Surrogate-model predictions

According to ML-predicted hybrid DFT (HSE06), interstitial Cr next to interstitial H in monoclinic HfO2 (P21/c) has a binding energy of the complex (positive if bound) for neutral defects of 2.16 eV.